Calculated results with some random noise added

{"formula": "monoclinic ZrO2", "case": "complex of a germanium-on-zirconium substitution and a strontium-on-zirconium substitution", "xc": "approximate HSE06", "remark": "the host may rearrange around Ge_Zr–Sr_Zr(0)", "(0/-2) CTL above the VBM [eV]": 1.44}
{"formula": "hexagonal BN", "case": "interstitial magnesium diffusion, 2+ charge state", "xc": "approximate r²SCAN", "(0 0 1) in-plane migration barrier [eV]": 0.33}
{"formula": "monoclinic HfO2", "sg": "P21/c", "case": "In on Hf's site next to a vacancy of O", "xc": "approximate HSE06", "E_b for neutral defects (energy released on pairing) [eV]": 4.5}
{"formula": "diamond cubic Si", "sg": "Fd-3m", "case": "In on Si's site next to Te on Si's site", "xc": "approximate HSE06", "E_b for E_F = E_v + E_g/2 (energy released on pairing) [eV]": 1.52}
{"formula": "monoclinic ordered Hf0.5Zr0.5O2", "sg": "Pc", "case": "complex of a hafnium-site vacancy and hydrogen in an interstitial position, modeled as an ordered alloy", "xc": "approximate HSE06", "remark": "v_Hf can rearrange into a lower defect", "E_b for E_F = E_v + E_g/2 (energy released on pairing) [eV]": 2.32}
{"formula": "α-quartz SiO2", "case": "complex of a carbon-on-oxygen substitution and a fluorine-on-oxygen substitution", "xc": "approximate HSE06", "remark": "C_O–F_O(0) has rearranged away from the named sites; the host may rearrange around F_O(0)", "E_b for neutral defects (energy released on pairing) [eV]": 4.22}